These calculated values have been blurred a little, so none is exact.

For S for Ge in the film (site 9, with 5 Ti, 1 Ge and 2 Si as neighbours) at a contact of amorphous Ti0.50(Si,Ge)0.50 on Si0.5Ge0.5, sample 4, the change in electron Schottky barrier height expected from approximate HSE06 (VASP, unrelaxed, k points: 2) is about 0.02 eV.
We report the approximate r²SCAN (VASP, relaxed) change in electron Schottky barrier height for sample 3 of the contact of amorphous Ti₀.₃₃(Si,Ge)0.67 on Si₀.₅Ge₀.₅ with Ge replaced by In at plane 2, site 3 (1 Ge and 3 Si neighbours) as 0.1 eV.
The approximate HSE06 + SOC data give the change in electron Schottky barrier height for Se for Si in the film (site 1, with 2 Ti and 4 Si as neighbours) at a contact of amorphous Ti0.50Si0.50 on Si, wide sample 2 as 0.07 eV.
Property: change in electron Schottky barrier height; system: tin replacing silicon at site 1 (surrounded by 1 Ge and 3 Si) in atomic layer 3 of sample 13 of an amorphous Ti₀.₅₀(Si,Ge)0.50 contact on Si₀.₅Ge₀.₅; approximate r²SCAN (Ansatz, on VASP's structure, k points: 4, spin orbit: False) value: about 0.06 eV.
For the change in electron Schottky barrier height for the tin dopant replacing silicon at site 1 of atomic plane 3 (coordinated by 4 Si) at the interface between silicon and amorphous Ti₀.₅₀Si₀.₅₀, sample 3, the approximate r²SCAN (VASP, relaxed, force limit: 0.02, k points: 4, spin orbit: False) value is 0.00 eV.
In the case of the boron dopant replacing silicon at site 1 of atomic plane 2 (coordinated by 4 Si) at the interface between silicon and amorphous Ni₀.₅₀Si₀.₅₀, sample 1, the change in electron Schottky barrier height from approximate r²SCAN (VASP, relaxed) is 0.1 eV.
For a system consisting of substitutional Ga on Si site 6 (2 Ti and 4 Si neighbours) in plane 2 of the a-Ti₀.₅₀Si₀.₅₀/Si contact (wide sample 3), the approximate r²SCAN (VASP, unrelaxed) change in electron Schottky barrier height is about 0.02 eV.
